Approximate values from a learned model for real and hypothetical materials.

With ML-HSE06 + spin-orbit coupling, we obtain for GaP0.375Sb0.625/Al0.5625Ga0.4375As on GaAs0.625P0.375(001) (remark: this method failed a lab check) an electron barrier from the first layer into the second of 0.1 eV.

With ML-HSE06 + spin-orbit coupling, we obtain for the In0.1875Al0.5Ga0.3125P/AlGaP (31.25% Al) heterojunction on In0.5Al0.5As(001) (remark: this method failed a lab check) an electron barrier from the first layer into the second of -0.1 eV.